Surrogate-model predictions

We ran ML-estimated r²SCAN+rVV10 on tetragonal CoGa₃(100) deposited on cubic CdS(110) (remark: this method failed a lab check: work of separation) and found that its work of separation per unit area is 1.04 J m-2. We ran ML-estimated r²SCAN+rVV10 on tetragonal CuAu(110) deposited on orthorhombic Sb₂Se₃(101) (remark: this method failed a lab check: work of separation) and found that its work of separation per unit area is 0.97 J m-2. When NaCl-type ThGe(100) deposited on cubic CsAu(110) is calculated with ML-estimated r²SCAN+rVV10 (remark: this method failed a lab check: work of separation), the work of separation per unit area is 0.88 J m-2. When orthorhombic Sb₂S₃(100) deposited on monoclinic Cu₂SiSe₃(010) is calculated with ML-estimated r²SCAN+rVV10, the work of separation per unit area is 0.33 J m-2. When cubic SrMg(111) deposited on fcc Pt(100) is calculated with ML-estimated r²SCAN+rVV10, the work of separation per unit area is 4.14 J m-2. When bcc W(100) deposited on hexagonal Nd(0001) is calculated with ML-estimated r²SCAN+rVV10, the work of separation per unit area is 3.45 J m-2. When Im-3m Li(111) on P21/c MoO2(010) is calculated with ML-estimated r²SCAN+rVV10, the work of separation per unit area is 2.65 J m-2. We ran ML-estimated r²SCAN+rVV10 on hexagonal Ti(101̄1) deposited on cubic Cs₂PtCl₆(110) (remark: this method failed a lab check: work of separation) and found that its work of separation per unit area is 2.26 J m-2.